| formula | symmetry | case | functional | remark | result |
|---|---|---|---|---|---|
| Sn<sub>6</sub>CaSr | R-3m, rhombohedral | - | ML-r2SCAN | - | predicted band gap 0.00 eV |
| amorphous Si<sub>0.72</sub>Ta<sub>0.23</sub>Al<sub>0.05</sub>O<sub>2.09</sub> | - | - | ML-r2SCAN | a learned potential made the glass | formation energy -2.93 eV/atom |
| CaMg3In2Fe2O10 | P1 | at 300 K | ML-r2SCAN+U | - | isotopically pure lattice thermal conductivity 7.0 W/(m K) |
| SrAsO<sub>3</sub> | P2<sub>1</sub>/m, monoclinic | - | ML-HSE06 | - | electronic permittivity 3.06 |
| (211) Al<sub>7</sub>Fe surface | Fm-3m, cubic | - | ML-r2SCAN | - | work function 4.23 eV |
| hexagonal MoTe<sub>2</sub>(0001) on a TiAl<sub>3</sub>(112) substrate | - | - | ML-r2SCAN+rVV10 | this method failed a lab check | work of separation 0.77 J/m² |
| (010) Pu<sub>2</sub>NiTlS<sub>4</sub> surface | Cmcm, orthorhombic | - | ML-r2SCAN | - | surface energy 0.31 J/m2 |
| BaRhSc | Pnma | neutral Ba vacancy, Ba-rich | ML-r2SCAN | - | formation energy 1.43 eV |
| (102) VSi<sub>2</sub> surface | Pnma, orthorhombic | - | an ML model of the study of adsorption in HSE06 (starting from r2SCAN's structures) | - | adsorption energy of H by HSE06 -0.37 eV |
| film of YPt<sub>2</sub> on ZnO(000-1) | - | - | ML-r2SCAN with HSE06 band edges | this method failed a lab check | electron barrier -0.06 eV |
| In<sub>2</sub>PbS<sub>4</sub> | Cmcm, orthorhombic | lead–indium anti-site defect pair, charge: 0 | ML-r2SCAN | - | energy to exchange two nearby atoms 0.69 eV |
| amorphous SiO2/HfO2 with an oxide layer of 75% Lu and 25% Cs | - | - | ML-r2SCAN | a learned potential made the glass; this method failed a lab check; the HfO2 is largely crystalline | threshold shift -0.626 V |
| SnGe7P16 | P2/m | - | ML-r2SCAN+rVV10 | - | hole mass 0.71 m_e |
| amorphous Zn<sub>0.73</sub>Hf<sub>0.27</sub>O<sub>1.27</sub> | - | - | ML-r2SCAN+rVV10 | a learned potential made the glass | formation energy -2.29 eV/atom |
| monolayer BiOBr on VS2 | - | - | ML-r2SCAN+rVV10 | - | unrelaxed work of separation 0.25 J/m² |
| CoI<sub>2</sub> homobilayer | - | - | ML-r2SCAN+rVV10 | this method failed a lab check | work of separation 0.217 J/m² |